Learned estimates of DFT results for known or invented materials (not calculations).

ML-r2SCAN+rVV10 run on La6Ir2SSe3 in C2/m finished: least unscreened plasma energy over polarisations = 1.7 eV
ML-r2SCAN+rVV10 run on Ag8BaHf4Te8 in R-3m, No. 166 finished: elastic constant (C11) = 92 GPa
ML-r²SCAN run on CrLuO4 in P2/c, No. 13 finished: lead of parallel spins over the best other order = 1 meV per magnetic atom
ML-r2SCAN+U run on AlO6Ru2V in P1, No. 1 finished: distance to the next conduction band of its spin = 0.2 eV
ML-r²SCAN run on Ba3Fe2O6 in R-3c, No. 167 finished: estimated least direct gap slope with log volume = 0.3 eV
ML-HSE06 + SOC run on interface of In0.0625Al0.5625Ga0.375N with InGaN (25% In), (0001) orientation, at the in-plane lattice constant of AlN finished: estimated second layer's gap = 2.2 eV
ML-r²SCAN run on Bi2O5SrZn in I4/mcm, No. 140, (2 1 1) slab finished: tensile surface stress averaged over directions = -0.1 N/m
ML-r2SCAN with HSE06 band edges run on trilithium heptaphosphide in P212121, No. 19, selenium substituting for phosphorus, under the most favorable growth conditions for the defect (remark: further charges may be stable) finished: formation energy with Fermi level at valence band top (charge +1) = 0.7 eV